Surrogate-model predictions

surrogate HSE06 run on monoclinic hafnium oxide in P2₁/c, no. 14, Cu atom occupying a Hf lattice site next to interstitial Co finished: E_b (positive = bound) for n-type limit, E_F = E_c = 0.63 eV